nickel–aluminum arsenide (110) interface by ML-r2SCAN with HSE06 band edges (remark: this method failed a lab check) -> n-SBH 0.83 eV
Ga4AgAu3S8 (Fdd2, no. 43), at 300 kelvin by ML-r2SCAN+rVV10 -> κ_L (isotopically pure) 0.55 W/mK
Cmcm NaAlF4(010) on P42/nmc ZrO2(100) by ML-r2SCAN+rVV10 with HSE06 band edges -> hole barrier from NaAlF4 into ZrO2 -3.46 eV
Cd24Mg5CaSe30 (C2, no. 5) by ML-HSEsol -> estimated VBM–CBM gap 1.85 eV
V2O2 (Cmce), (111) surface by ML-r2SCAN -> ionisation energy 2.67 eV
C7H12AgNO3S (111) surface (C2, no. 5) by ML-RPBE -> H adsorption energy (RPBE) 0.59 eV
RbYbF6 (R-3), (02-21) surface, from the bulk band edges by ML-HSE06 -> ionisation energy 10.41 eV
glassy SiYON (24.2 at.% Si, 14.8 at.% Y, 41.4 at.% O and 19.5 at.% N) by ML-r2SCAN (remark: a learned potential made the glass) -> zero-frequency dielectric constant 11.2
CaY3C6 (R3c, no. 161) by ML-r2SCAN -> estimated VBM–CBM gap 0.00 eV
RbK2VO4 (I-42m, no. 121) by ML-r2SCAN -> formation energy -2.33 eV atom⁻¹
crystalline tantalum carbide/a-Al2O3 interface by ML-r2SCAN (remark: a learned potential made the glass) -> unrelaxed W_ad 1.45 J m⁻²
glassy aluminum zinc oxide (Zn/(Al+Zn) = 0.5) by ML-r2SCAN with HSE06's shift (remark: a learned potential made the glass; this method failed a lab check) -> estimated Tauc optical gap 3.53 eV
NaLiSi4Ni4O13 (P-1, no. 2) by ML-r2SCAN+U -> electron effective mass 21.0 m_0
ScC4 (I4/m, no. 87) by ML-r2SCAN -> bulk modulus B 158 GPa
ReRu2IrSi6 (Pbcn, no. 60) by ML-r2SCAN -> static dielectric constant ε_0 52.3
ThZr3N (Pmn21, no. 31) by ML-r2SCAN -> formation energy -0.72 eV atom⁻¹
CuTc2O8 (P-1, no. 2) by ML-r2SCAN+rVV10 -> formation energy -1.35 eV atom⁻¹
Fm-3m Ag(111) on Pnma ScAlO3(110) by ML-r2SCAN+rVV10 with HSE06 band edges (remark: this method failed a lab check) -> n-SBH 2.82 eV
Ba2MoO5 (P212121), (001) surface by ML-r2SCAN+U -> ionisation energy 4.19 eV
β-Al0.5Ga1.5O3–β-Al0.5In0.25Ga1.25O3 heterointerface on a (−201) β-Al0.25Ga1.75O3 substrate by an ML model of a dielectric-dependent hybrid with spin–orbit coupling (remark: this method failed a lab check) -> hole barrier from β-Al0.5Ga1.5O3 into β-Al0.5In0.25Ga1.25O3 -0.19 eV
GaTiV2O6 (R3, no. 146) by ML-HSE06 -> estimated VBM–CBM gap 1.44 eV
Fe3CoAs4 (Pm) by ML-r2SCAN -> plasma frequency 1.78 eV
Sb (R-3m), dilute Nb solute by ML-r2SCAN+rVV10 -> solution enthalpy referenced to the pure solute element 1.64 eV
SnP2Se3S3 (0001) surface (R3, no. 146) by ML-r2SCAN+rVV10 -> surface energy σ 0.14 J m⁻²